Rough figures, taken from calculations and perturbed at random

Within approximate HSE06, one F atom in place of a host O atom with substitutional F on the O site as its nearest neighbour in anatase TiO2 is found to have a reaction energy gain for F_O(+1) + F_O(+1) → F_O–F_O(+2) of -0.06 eV.